Values estimated by a neural network:

With ML-r2SCAN, we obtain for the InAlP2 (001)/RuAl interface a γ_int of 0.73 J/m^2.

With ML-r2SCAN, we obtain for ZnNi12 (I4/mmm, No. 139) a ħω_p of 5.31 eV.

Calculations on the (01-12) surface plane of K2SO3 (R3, No. 146) with ML-r2SCAN yield a γ_surf of 0.28 J/m^2.

Calculations on Be2Fe on 4H-SiC(000-1) with ML-r²SCAN with HSE06 band edges (remark: this method failed a lab check) yield an E_c − E_F at the interface of 1.37 eV.

With ML-r2SCAN, we obtain for Na5AuAs2 (R-3m) a conduction-band effective mass of 0.242 mₑ.

Calculations on NbAl2B2Sb (P-3m1, No. 164) with ML-r2SCAN yield a predicted E_g of 0.00 eV.

With ML-r²SCAN+rVV10, we obtain for FrCuNpTe3 (Cmcm, No. 63) a predicted E_g of 0.60 eV.

Calculations on a crystalline Ti3AlN4/a-ZrO2 gate stack with ML-r2SCAN (remark: a learned potential made the glass; this method failed a lab check) yield a gate electrode EWF of 3.61 eV.

With ML-HSE06 + spin-orbit coupling, we obtain for Ga0.3125Al0.6875P/Ga0.75In0.25As (substrate: GaAs(110)) (remark: this method failed a lab check) a barrier height for holes going from Al0.6875Ga0.3125P to In0.25Ga0.75As of -0.87 eV.

With ML-DD-RSH-CAM, we obtain for a vacant oxygen site (VO) in PdTeO3 (P21/m, No. 11) (remark: further charges may be stable) an acceptor ionization energy (0/-1) of 2.64 eV.

With ML-r²SCAN+rVV10, we obtain for C11H10N4O (Aea2) a conduction-band effective mass of 4.9 mₑ.

With ML-DD-r²SCANH with spin-orbit coupling, we obtain for Tl2Mg3Po4 (Pm-3n, No. 223) a predicted E_g of 1.03 eV.

With ML-r2SCAN, we obtain for a crystalline Ta3Ru/a-ZrO2 gate stack (remark: a learned potential made the glass) an unrelaxed work of separation of 3.65 J/m^2.

With ML-r2SCAN, we obtain for Cs2TiVPbAu2Se7 (C2/m, No. 12) an electronic contribution to the dielectric constant from r2SCAN of 9.0.

Calculations on a-Ge–Te–S (29 at.% Ge, 20 at.% Te and 51 at.% S) with ML-r²SCAN+D3 (remark: a learned potential made the glass) yield a predicted electronic band gap ignoring tail states of 1.67 eV.

Calculations on nitrogen substituting for oxygen (NO) in ordered HgW0.5Mo0.5O4 (Pc, No. 7) with ML-r²SCAN with HSE06 band edges (remark: further charges may be stable) yield an acceptor ionization energy (0/-1) of 1.35 eV.

Calculations on a dilute Ag impurity in Ru (Pm-3n, No. 223) with ML-r2SCAN yield an E_sol relative to the pure solute element of 1.82 eV.

Calculations on LaYH2I4 (P2/c, No. 13) with ML-r²SCAN+rVV10 yield a predicted E_g of 2.98 eV.

Calculations on a-Al0.63B0.19Ta0.18Ox with ML-r²SCAN+rVV10 (remark: a learned potential made the glass) yield a mass per unit volume of 4.23 g/cm³.

Calculations on Li2MgGa4Si3Te4S2 (R3m, No. 160) with ML-r2SCAN yield a bulk modulus of 41.9 GPa.

Calculations on La2Zn3InGe3Pt (R3m, No. 160) with ML-r2SCAN yield a ΔE_f of -0.63 eV/atom.

With ML-r²SCAN+rVV10, we obtain for the (210) surface plane of Na3Mg4ZnOF11 (Pm, No. 6) a γ_surf of 0.91 J/m^2.

With ML-r²SCAN+rVV10, we obtain for the (331) surface plane of AcHg2Sn (Fm-3m, No. 225) a workfunction of 3.64 eV.

With ML-r2SCAN, we obtain for the (0001) surface of ZnMn(CO3)2 (R-3) a γ_surf of 0.72 J/m^2.

With an ML model of a learned potential, we obtain for amorphous Si10Sb5Se85 a density (d) of 3.95 g/cm³.

With ML-r2SCAN, we obtain for Y2AgSi3 (Fmmm, No. 69) a predicted E_g of 0.00 eV.

Calculations on amorphous C65H13Si13O9 at 3.112 g/cm³ with ML-r²SCAN+rVV10 (remark: a learned potential made the glass) yield a modulus of elasticity in tension of 418 GPa.

Calculations on AgTiPS5 (P-1, No. 2) with ML-r²SCAN+rVV10 yield a predicted E_g of 0.99 eV.

Calculations on the (100) surface plane of Fe2GeS4 (P-42m, No. 111) with ML-r2SCAN yield a valence band maximum below the vacuum level of 5.57 eV.

With ML-HSE06, we obtain for TlScP2S6 (Fdd2, No. 43) a predicted E_g of 3.27 eV.

With ML-r2SCAN, we obtain for Cs2CdTe2 (Ibam, No. 72) an electronic contribution to the dielectric constant from r2SCAN of 4.42.

Calculations on In0.0625Al0.9375As0.3125Sb0.6875/In0.0625Ga0.9375As0.3125Sb0.6875 on GaSb(001) with ML-HSE06 + spin-orbit coupling (remark: this method failed a lab check) yield a barrier height for electrons going from In0.0625Al0.9375As0.3125Sb0.6875 to In0.0625Ga0.9375As0.3125Sb0.6875 of -0.66 eV.